Learned estimates of DFT results

monoclinic Bi$_{6}$CeMnZn$_{4}$ [Cm, monoclinic] by ML-r²SCAN => modulus of rigidity (G) 17.2 GPa